Task: estimate the ML-r2SCAN+rVV10 result for amorphous Hf66Si23Fe7La4 oxide (remark: a learned potential made the glass).
Answer: dens. 7.4 g/cc

Q: What does ML-r2SCAN+rVV10 give for amorphous S22Sb31Se27Sn20 (remark: a learned potential made the glass)?
A: The dens. is 5.2 g/cc.

Task: estimate the ML-r²SCAN result for amorphous Mo9Ni73P18 (remark: a learned potential made the glass).
Answer: dens. 8.4 g/cc

Q: What does ML-r2SCAN+rVV10 give for amorphous Hf60Al40 oxynitride with 33% N (remark: a learned potential made the glass)?
A: The dens. is 7.7 g/cc.

Task: estimate the ML-r2SCAN+rVV10 result for amorphous Ti0.78Nb0.13Ge0.09O2.065 (remark: a learned potential made the glass).
Answer: dens. 4.1 g/cc

Q: What does ML-r2SCAN+rVV10 give for amorphous Ge29La13Se58 (remark: a learned potential made the glass)?
A: The dens. is 4.9 g/cc.

Task: estimate the ML-r2SCAN+rVV10 result for amorphous Te0.72Ta0.23Bi0.05O2.09 (remark: a learned potential made the glass).
Answer: dens. 6.2 g/cc

Q: What does ML-r2SCAN+rVV10 give for amorphous As10Sb15Se58Te17 (remark: a learned potential made the glass)?
A: The dens. is 5.0 g/cc.

Task: estimate the ML-r2SCAN+rVV10 result for amorphous Nb24Sb63Si13 (remark: a learned potential made the glass).
Answer: dens. 6.4 g/cc

Task: estimate the ML-r2SCAN+rVV10 result for amorphous In15Se62Te23 (remark: a learned potential made the glass).
Answer: dens. 5.2 g/cc

Task: estimate the ML-r2SCAN+rVV10 result for amorphous Si77Ni23 oxynitride with 35% N (remark: a learned potential made the glass).
Answer: dens. 3.0 g/cc

Task: estimate the ML-r²SCAN result for amorphous B28Mo49Ni23 (remark: a learned potential made the glass).
Answer: dens. 8.9 g/cc

Q: What does ML-r2SCAN+rVV10 give for amorphous Ge0.47Zr0.33Si0.2O2 (remark: a learned potential made the glass)?
A: The dens. is 4.0 g/cc.

Task: estimate the ML-r²SCAN result for amorphous Cu79La13Ni8 (remark: a learned potential made the glass).
Answer: dens. 8.2 g/cc

Q: What does ML-r2SCAN+rVV10 give for amorphous Si70Al16B11Zr3 oxynitride with 22% N (remark: a learned potential made the glass)?
A: The dens. is 2.5 g/cc.

Task: estimate the ML-r2SCAN+rVV10 result for amorphous Si0.64B0.28Zn0.04La0.04O1.8 (remark: a learned potential made the glass).
Answer: dens. 2.4 g/cc

Task: estimate the ML-r²SCAN result for amorphous Mn41Ni18P27Sc14 (remark: a learned potential made the glass).
Answer: dens. 5.4 g/cc

Q: What does ML-r2SCAN+rVV10 give for amorphous Ge13S43Sb23Se21 (remark: a learned potential made the glass)?
A: The dens. is 3.9 g/cc.

Task: estimate the ML-r2SCAN+rVV10 result for amorphous Ag11Pb81Sb8 (remark: a learned potential made the glass).
Answer: dens. 8.1 g/cc

Q: What does ML-r2SCAN+rVV10 give for amorphous Ge27Si31Te42 (remark: a learned potential made the glass)?
A: The dens. is 4.6 g/cc.

Q: What does ML-r2SCAN+rVV10 give for amorphous Hf0.54Y0.31Al0.15O1.77 (remark: a learned potential made the glass)?
A: The dens. is 7.4 g/cc.

Q: What does ML-r2SCAN+rVV10 give for amorphous Ti0.48Al0.32Ge0.2O1.84 (remark: a learned potential made the glass)?
A: The dens. is 3.8 g/cc.

Task: estimate the ML-r2SCAN+rVV10 result for amorphous La46Ni45Li9 oxide (remark: a learned potential made the glass).
Answer: dens. 6.0 g/cc

Task: estimate the ML-r2SCAN+rVV10 result for amorphous Ti0.44Zr0.33Ta0.17Lu0.06O2.055 (remark: a learned potential made the glass).
Answer: dens. 5.6 g/cc

Task: estimate the ML-r²SCAN result for amorphous Nb34Ni27P27Si12 (remark: a learned potential made the glass).
Answer: dens. 7.0 g/cc

Task: estimate the ML-r2SCAN+rVV10 result for amorphous Al0.49Ti0.45Si0.06O1.755 (remark: a learned potential made the glass).
Answer: dens. 3.5 g/cc

Task: estimate the ML-r2SCAN+rVV10 result for amorphous Ge34Hf40S26 (remark: a learned potential made the glass).
Answer: dens. 9.2 g/cc

Task: estimate the ML-r2SCAN+rVV10 result for amorphous S32Sb6Se62 (remark: a learned potential made the glass).
Answer: dens. 3.7 g/cc

Q: What does ML-r2SCAN+rVV10 give for zinc silicon oxide glass (Si/(Zn+Si) = 0.13) (remark: a learned potential made the glass)?
A: The dens. is 5.0 g/cc.

Q: What does ML-r2SCAN+rVV10 give for amorphous Al63Ba30B7 oxynitride with 10% N (remark: a learned potential made the glass)?
A: The dens. is 3.9 g/cc.

Task: estimate the ML-r2SCAN+rVV10 result for amorphous Al0.63Mg0.24B0.13OxNy (N/(N+O) = 0.55) (remark: a learned potential made the glass).
Answer: dens. 2.9 g/cc

Task: estimate the ML-r2SCAN+rVV10 result for amorphous Ag7Se16Si27Te50 (remark: a learned potential made the glass).
Answer: dens. 4.7 g/cc